Calculated results with some random noise added

approximate HSE06 gives one P atom in place of a host C atom and a single B atom replacing Si side by side in 4H-SiC (remark: B_Si–P_C(0) can rearrange into a lower defect) a binding energy when E_F lies at the valence band's top of 1.01 eV.